Estimates, from a fitted model

Table. ML-estimated thermal conductivity κ [W/(m K)].
Cd3Ge2Te6, 0.87
ZrNi2P2 (zirconium nickel phosphide), 20.2
Li0.8Ag0.2Se2Ga, 1.91
Sr4NbGaO8 (strontium niobium gallium oxide), 1.48
Yb8Sn3Sb5, 4.91
Sr3Pt2B6O16, 3.58
Li3S4V, 3.16
HfPr3P5 (hafnium praseodymium phosphide), 7.7